compound, functional, remark, work of separation [J/m²]
"P63/mcm Mn5Ge3(0001) on Fm-3m Ag(111), fit 2", ML-r²SCAN+rVV10, this method failed a lab check, 2.02
"YOF (01-12)/Ru (10-10) stack, lattice match 2", ML-r²SCAN+rVV10, this method failed a lab check, 1.30
Mg (0001)/MgCO3 (10-14) stack, ML-r²SCAN+rVV10, this method failed a lab check, 0.37
MgV2O6 (001)/InSe (0001) [P-6m2] stack, ML-r²SCAN+rVV10, this method failed a lab check, 0.24
I4/mmm Ba2HfS4(101) on Pnma YAlO3(100), ML-r²SCAN+rVV10, this method failed a lab check, 1.15
Mo3Te4 (10-11)/LiF (100) stack, ML-r²SCAN+rVV10, this method failed a lab check, 0.22
F-43m GaSb(100) on P63/mcm Ti5Si3(10-10), ML-r²SCAN+rVV10, this method failed a lab check, 2.70
hexagonal CdSe (11-20)/CaI2 (0001) stack, ML-r²SCAN+rVV10, this method failed a lab check, 0.16
GaP (110)/hexagonal MoTe2 (0001) stack, ML-r²SCAN+rVV10, this method failed a lab check, 0.28
F-43m ScPdSb(110) on P42/nmc ZrO2(001), ML-r²SCAN+rVV10, this method failed a lab check, 1.27
Fm-3m CaS(100) on Pm-3m Cu3Au(110), ML-r²SCAN+rVV10, this method failed a lab check, 1.26
IrO2 (110)/Ti2GaC (0001) stack, ML-r²SCAN+rVV10, this method failed a lab check, 6.16
LaRh2 (100)/SrSn (010) stack, ML-r²SCAN+rVV10, this method failed a lab check, 1.78
IrGe (001)/LaRh (010) stack, ML-r²SCAN+rVV10, this method failed a lab check, 2.61
PaIr3 (100)/FeB (210) stack, ML-r²SCAN+rVV10, this method failed a lab check, 4.92
Mg (0001)/FeCo (110) stack, ML-r²SCAN+rVV10, this method failed a lab check, 2.58